Estimated by a model fitted to DFT

Crystal; Symmetry; Case; Theory; Result
Y2O3; -; Cu on Y moving with a neighbouring V_Y [-4], bixbyite; ML-HSE06; energy barrier for diffusion (excluding formation) 2.32 eV
GaN; P63mc; Ba_int with charge +2, wurtzite; ML-r2SCAN; activation energy for migration 1.04 eV
SnO; -; Y_i in charge state +3, tetragonal; ML-predicted HSE06; hopping barrier for long-range diffusion 0.99 eV
SiC; F-43m; migration of interstitial Co, 3C, charge +2; ML-r2SCAN; kinetic barrier to long-range diffusion 2.4 eV
ZnO; -; P atom at an interstitial site in charge state +1, wurtzite; ML-estimated r2SCAN; migration barrier 1.35 eV
C; Fd-3m; As hopping via vacancies, diamond-cubic, on C's site, paired with a vacancy of C, charge -2; ML-r2SCAN; migration barrier 7.64 eV
ZrO2; -; In atom at an interstitial site [+1], tetragonal; ML-predicted r2SCAN; migration enthalpy 1.43 eV
Al2O3; -; Br on O moving with a neighbouring V_O carrying total charge +3, corundum; estimated HSE06; migration barrier 3.01 eV
Si3N4; P63/m; 0 state of the Au interstitial, β-phase; ML-estimated r2SCAN; diffusion barrier 0.25 eV
ZnTe; F-43m; migration of interstitial hydrogen, zinc-blende, charge +1; ML-r2SCAN; rate-limiting migration barrier 0.51 eV
CaF2; Fm-3m; Bi interstitial with charge +3, fluorite-type; estimated HSE06; diffusion barrier 2.16 eV
anatase TiO2; -; Fe(i) [0]; ML-HSE06; migration barrier 0.78 eV